Surrogate-model predictions

* rhombohedral Bi<sub>3</sub>Se<sub>4</sub>(0001)/NaCl-type PaN(111): ML-r2SCAN+rVV10 work of separation 3.2 J/m²
* Fd-3m LiZn(110) on Pm-3m LiTl(100): ML-r2SCAN+rVV10 work of separation 1.41 J/m²